ML estimates (not first-principles results)

When Bi2Mn3O9 in I23 is calculated with ML-r2SCAN+U, the hole mass is 3.16 m_e.
We ran ML-r2SCAN+rVV10 on C14F18Br2N2 in C2 and found that its hole mass is 9.0 m_e.